ML-DFT-r2SCAN predicts that Ce4Ge2C in Cmce has a mean interband ε2 from 800 to 2500 nm of 22.3.
ML-DFT-r2SCAN gives Tb2Re8SiGe3 in P3m1 a mean interband ε2 from 800 to 2500 nm of 29.8.
ML-DFT-r2SCAN predicts that Na3Ga7B2Pt7Rh in Pnma has a mean interband ε2 from 800 to 2500 nm of 40.3.
ML-DFT-r2SCAN predicts that YCrAs2 in Cmcm has a mean interband ε2 from 800 to 2500 nm of 15.4.
ML-DFT-r2SCAN gives Hf4Ti2P3Pt3 in P2_1/m a mean interband ε2 from 800 to 2500 nm of 36.9.
ML-r2SCAN+rVV10 predicts that CaIn2Sb in P4/mmm has a mean interband ε2 from 800 to 2500 nm of 46.3.
ML-DFT-r2SCAN gives Sc3Zr3RhTe2 (scandium zirconium rhodium telluride) in P-62m a mean interband ε2 from 800 to 2500 nm of 34.7.
ML-DFT-r2SCAN predicts that Ta2RuAl3 intermetallic in P6_3/mmc has a mean interband ε2 from 800 to 2500 nm of 39.9.
ML-DFT-r2SCAN gives Co2PtAgAl2 intermetallic in P-6m2 a mean interband ε2 from 800 to 2500 nm of 37.9.
ML-DFT-r2SCAN gives ScCo2Zn10 intermetallic in Cmcm a mean interband ε2 from 800 to 2500 nm of 50.3.
ML-DFT-r2SCAN predicts that La2PtAu4Ga3 intermetallic in P-4m2 has a mean interband ε2 from 800 to 2500 nm of 37.7.
ML-DFT-r2SCAN predicts that Y9Al8In4Si6 (yttrium aluminum indium silicide) in Cmc2_1 has a mean interband ε2 from 800 to 2500 nm of 37.3.
ML-DFT-r2SCAN predicts that Tm4BS3 in P321 has a mean interband ε2 from 800 to 2500 nm of 13.0.
ML-DFT-r2SCAN predicts that La15InSe3N6O3 in I4/mmm has a mean interband ε2 from 800 to 2500 nm of 21.7.
ML-DFT-r2SCAN gives NbAl12Ga3 intermetallic in R-3 a mean interband ε2 from 800 to 2500 nm of 82.6.
ML-DFT-r2SCAN gives Ba4RhO (barium rhodium oxide) in Cmcm a mean interband ε2 from 800 to 2500 nm of 14.8.
ML-DFT-r2SCAN gives Sr2Ni3 in P-3m1 a mean interband ε2 from 800 to 2500 nm of 27.1.
ML-DFT-r2SCAN gives ZrZn2Ag intermetallic in I-4m2 a mean interband ε2 from 800 to 2500 nm of 24.3.
ML-DFT-r2SCAN predicts that Sb5NbC6 in C2/m has a mean interband ε2 from 800 to 2500 nm of 18.5.
ML-DFT-r2SCAN gives V3Al2 intermetallic in I4/mmm a mean interband ε2 from 800 to 2500 nm of 32.3.
ML-DFT-r2SCAN predicts that Ni18Ge2Pt3Rh in Pbca has a mean interband ε2 from 800 to 2500 nm of 56.1.
ML-DFT-r2SCAN predicts that Ti2Nb6Mn intermetallic in C2/m has a mean interband ε2 from 800 to 2500 nm of 63.1.
ML-DFT-r2SCAN gives NiIr2Zn intermetallic in Fm-3m a mean interband ε2 from 800 to 2500 nm of 56.7.
ML-DFT-r2SCAN gives Ti2GeGa7 in P-4m2 a mean interband ε2 from 800 to 2500 nm of 37.7.
ML-DFT-r2SCAN predicts that VSi8Ni3 in Pnnm has a mean interband ε2 from 800 to 2500 nm of 22.1.
ML-DFT-r2SCAN gives MgZr2Ni2 intermetallic in P4/mbm a mean interband ε2 from 800 to 2500 nm of 40.6.
ML-DFT-r2SCAN predicts that ThCuSiTe in P4/nmm has a mean interband ε2 from 800 to 2500 nm of 11.2.
ML-DFT-r2SCAN gives Ni6ScGe (nickel scandium germanide) in Pmm2 a mean interband ε2 from 800 to 2500 nm of 51.3.
ML-DFT-r2SCAN predicts that MgAl3Ga3Co3Pd in P-42m has a mean interband ε2 from 800 to 2500 nm of 23.6.
ML-DFT-r2SCAN predicts that CoPd6Cu2 in C2/m has a mean interband ε2 from 800 to 2500 nm of 56.1.
ML-DFT-r2SCAN predicts that Nb4MnMo5 intermetallic in P4bm has a mean interband ε2 from 800 to 2500 nm of 54.5.
ML-DFT-r2SCAN predicts that HfIr5Ge in P4/mmm has a mean interband ε2 from 800 to 2500 nm of 44.6.